ML-r²SCAN+rVV10 with HSE06 band edges predicts that monolayer BiOCl on a Sn(100) electrode (remark: this method failed a lab check) has a Schottky barrier to the conduction band of -0.2 eV. ML-r²SCAN+rVV10 with HSE06 band edges predicts that monolayer TiS3 on Ni(111) (remark: this method failed a lab check) has a Schottky barrier to the conduction band of 0.2 eV. ML-r²SCAN+rVV10 with HSE06 band edges gives monolayer PtS2 on a Ti(0001) electrode (remark: this method failed a lab check) a Schottky barrier to the conduction band of 2.0 eV. ML-r²SCAN+rVV10 with HSE06 band edges predicts that monolayer TiS3 on a Ga(010) electrode (remark: this method failed a lab check) has a Schottky barrier to the conduction band of 0.2 eV. ML-r²SCAN+rVV10 with HSE06 band edges predicts that monolayer phosphorene on a Ni(100) electrode (remark: this method failed a lab check) has a Schottky barrier to the conduction band of 0.5 eV. ML-r²SCAN+rVV10 with HSE06 band edges gives monolayer SnO on a Ta(111) electrode (remark: this method failed a lab check) a Schottky barrier to the conduction band of 1.8 eV. ML-r²SCAN+rVV10 with HSE06 band edges gives monolayer SnSe on a Co(0001) electrode (remark: this method failed a lab check) a Schottky barrier to the conduction band of 0.7 eV. ML-r²SCAN+rVV10 with HSE06 band edges predicts that monolayer TiS3 on a VS2 electrode (remark: this method failed a lab check) has a Schottky barrier to the conduction band of 0.8 eV.